According to ML-DFT-r2SCAN, Nd2O2Se (P-3m1) has a hole effective mass in the ab plane of 0.64 m_e. At the ML-DFT-r2SCAN level, In$_{3}$Al$_{3}$Ca$_{3}$P$_{4}$S$_{17}$ (P$\bar{1}$) shows a Poisson's coefficient ν of 0.270. According to ML-DFT-r2SCAN, Ti$_{5}$V$_{4}$ (C2/m) has a P-wave velocity V$_{P}$ of 5.79 km s⁻¹. At the ML-DFT-r2SCAN level, GaY$_{4}$GeN (I$\bar{4}$3m) shows a modulus of elasticity in tension of 129 GPa. At the ML-DFT-r2SCAN level, ordered Mg$_{0.875}$Zn$_{0.125}$Al$_{2}$O$_{4}$ (P31m) shows an effective e$_{33}$ along the optimum direction of 0.15 C/m2. At the ML-r²SCAN+U+rVV10 level, Pu$_{3}$CaK$_{4}$O$_{12}$ (Im$\bar{3}$m) shows a predicted minimum direct energy gap of 1.06 eV. According to ML-DFT-r2SCAN, BeRu$_{3}$V$_{2}$ (P4/mmm) has a r.m.s. Fermi speed of 4.05 ×10⁵ m/s. According to ML-r²SCAN+rVV10, U$_{2}$GaTe$_{4}$ (C2/m) has a position of the reflectivity dip of 595 nm.